Estimates for ideal, clean interfaces

With estimated r2SCAN+rVV10, we obtain for a cubic TiW(100) [bcc (100)]/hexagonal rhenium(0001) stack an ideal work of separation (W_sep) of 4.87 J m⁻². Calculations on a rhombohedral ZnPdF6(01-12)/rhombohedral La4Ti3O12(01-12) stack with estimated r2SCAN+rVV10 yield an ideal work of separation (W_sep) of 1.29 J m⁻².